Estimates, from a fitted model

Columns: ML-estimated transverse velocity [m/s]; ML-estimated enthalpy of formation [eV/atom]
Ag2S0.9Se0.1: 1148 -0.12
Mg2NaGeAs3: 2326 -0.50
Ti3AlIrC: 3712 -0.8
PbHf0.25Ti0.75Fe0.008O3: 2317 -2.6
Ni4Ti2HfSb4: 2759 -0.60
La3Mg2Pd4: 1760 -0.76
Rb2ZnSnCl8: 1489 -1.6
TiGe: 3455 -0.68
SC (Fm-3m): 2165 0.61
Ta3Se4: 2223 -0.8
MgV2C: 4500 -0.39
Ag2S0.96Se0.04: 1143 -0.12
NaPW2O9: 2594 -2.3
Zn0.997Mn0.003GeP2: 3520 -0.28
ZrFeAu: 2346 -0.42
K1.95Na0.05MnS2: 2232 -1.3
Re3N7 (Im-3m): 3283 0.21
InAlSb2: 2253 -0.21
BaCu0.65In1.35P2: 2556 -0.71
Ni0.7Co1.3B: 3763 -0.30
Tm2Pd3Fe14: 2530 -0.15
KSi8: 4596 -0.06
ZrTiFe: 2298 -0.19
Eu0.8K0.2Mn2As2: 2264 -0.78
In0.8Ga0.2P: 2786 -0.38
PdTa3: 2460 -0.19
CS1.91Te0.01: 1351 0.21
YRu3Sb3: 2508 -0.50
Cu2Ga0.14Ge0.86Se3: 2035 -0.32
SnO4: 3001 -0.9
Cr2Ca3Si3S12 (Ia-3d): 3318 -1.3
MnCr2N: 3993 -0.40